Values estimated by a neural network.

[ML-r2SCAN+rVV10 with HSE06 band edges] monolayer PtSe2 on MoSi2(110) (remark: this method failed a lab check): n-type Schottky barrier = 0.85 eV
[ML-r2SCAN+rVV10 with HSE06 band edges] monolayer MoSSe (S side down) on Cu3Au(111) (remark: this method failed a lab check): n-type Schottky barrier = 0.39 eV
[ML-r2SCAN+rVV10 with HSE06 band edges] 1L GaS contacted by ZrN(100) (remark: this method failed a lab check): n-type Schottky barrier = 0.43 eV
[ML-r2SCAN+rVV10 with HSE06 band edges] 1L h-BN contacted by NbC(100) (remark: this method failed a lab check): n-type Schottky barrier = 2.13 eV